A fitted model's guesses for materials that may not exist.

Q: What does ML-r²SCAN+rVV10 give for the LiCl (001)–Ag (111) interface (remark: this method failed a lab check)?
A: The separation work is 0.36 J/m^2.

Task: estimate the ML-r²SCAN+rVV10 result for the TiO2-terminated BaTiO3 (001)–Sn (100) interface (remark: this method failed a lab check).
Answer: separation work 0.74 J/m^2

Q: What does ML-r²SCAN+rVV10 give for Pd(001) on Co-ended CoSi(111) (FeSi structure) (remark: this method failed a lab check)?
A: The separation work is 4.01 J/m^2.

Task: estimate the ML-r²SCAN+rVV10 result for the MoN (10−10)–Pt (111) interface (remark: this method failed a lab check).
Answer: separation work 2.96 J/m^2

Task: estimate the ML-r²SCAN+rVV10 result for TiAl(101) on GeO2(110) (rutile structure) (remark: this method failed a lab check).
Answer: separation work 2.35 J/m^2

Task: estimate the ML-r²SCAN+rVV10 result for the CaO (001)–Pd (111) interface (remark: this method failed a lab check).
Answer: separation work 1.13 J/m^2

Q: What does ML-r²SCAN+rVV10 give for the Pd-terminated PdCoO2 (0001)–Cd (0001) interface (remark: this method failed a lab check)?
A: The separation work is 3.27 J/m^2.

Q: What does ML-r²SCAN+rVV10 give for the Ti-terminated Ti2GaC (0001)–Pb (111) interface (remark: this method failed a lab check)?
A: The separation work is 2.79 J/m^2.

Q: What does ML-r²SCAN+rVV10 give for the V2C (111)–Co (0001) interface (remark: this method failed a lab check)?
A: The separation work is 3.85 J/m^2.

Q: What does ML-r²SCAN+rVV10 give for the ZnAl2O4 (001)–Ir (111) interface (remark: this method failed a lab check)?
A: The separation work is 1.08 J/m^2.

Q: What does ML-r²SCAN+rVV10 give for the LiGaO2 (010)–Al (001) interface (remark: this method failed a lab check)?
A: The separation work is 1.68 J/m^2.

Task: estimate the ML-r²SCAN+rVV10 result for the CaMoO4 (112)–Rh (001) interface (remark: this method failed a lab check).
Answer: separation work 1.05 J/m^2

Task: estimate the ML-r²SCAN+rVV10 result for the YOF (0001)–Pb (111) interface (remark: this method failed a lab check).
Answer: separation work 0.31 J/m^2

Q: What does ML-r²SCAN+rVV10 give for the MoB (112)–Rh (001) interface (remark: this method failed a lab check)?
A: The separation work is 5.09 J/m^2.

Task: estimate the ML-r²SCAN+rVV10 result for the Ti2N (110)–CuPd (110) interface (remark: this method failed a lab check).
Answer: separation work 3.74 J/m^2

Q: What does ML-r²SCAN+rVV10 give for Hf(0001) on SiO2(100) (rutile structure) (remark: this method failed a lab check)?
A: The separation work is 1.50 J/m^2.

Q: What does ML-r²SCAN+rVV10 give for the SnO2 (110)–Pt (001) interface (remark: this method failed a lab check)?
A: The separation work is 1.74 J/m^2.

Q: What does ML-r²SCAN+rVV10 give for the BaF2 (110)–K (110) interface (remark: this method failed a lab check)?
A: The separation work is 0.29 J/m^2.

Q: What does ML-r²SCAN+rVV10 give for the Ti-terminated Ti2AlC (0001)–TiN (001) interface (remark: this method failed a lab check)?
A: The separation work is 2.97 J/m^2.

Q: What does ML-r²SCAN+rVV10 give for the BaF2 (110)–Cu (111) interface (remark: this method failed a lab check)?
A: The separation work is 0.38 J/m^2.

Q: What does ML-r²SCAN+rVV10 give for the Pd2Si (11−21)–Pd (111) interface (remark: this method failed a lab check)?
A: The separation work is 3.64 J/m^2.

Task: estimate the ML-r²SCAN+rVV10 result for the Ti-terminated Ti3AlC2 (0001)–Ba (110) interface (remark: this method failed a lab check).
Answer: separation work 1.82 J/m^2

Q: What does ML-r²SCAN+rVV10 give for CoAl(110) on Li2CO3(001) (zabuyelite structure) (remark: this method failed a lab check)?
A: The separation work is 0.33 J/m^2.

Task: estimate the ML-r²SCAN+rVV10 result for Pt3Sn(111) on BaF2(111) (fluorite structure) (remark: this method failed a lab check).
Answer: separation work 0.53 J/m^2